# Neural-network predictions for real and hypothetical materials

| Compound | Symmetry | System | Functional | Result |
|---|---|---|---|---|
| MgSc2Y | P4mm | (100) surface | ML-r2SCAN | adsorption energy of F by r2SCAN -3.32 eV |
| BeRh | P4/nmm | (001) surface | ML-RPBE | adsorption energy of H by RPBE -0.32 eV |
| TiTaIr2 | P4/mmm | (110) surface | ML-RPBE | adsorption energy of NH by RPBE -1.05 eV |
| Ru2Ni | Immm | (110) surface | ML-r2SCAN | adsorption energy of O by r2SCAN -0.29 eV |